- Fe<sub>4</sub>Ti<sub>9</sub>Hf<sub>8</sub>Si<sub>3</sub> (Amm2): ML-r²SCAN E<sub>form</sub> -0.31 eV atom⁻¹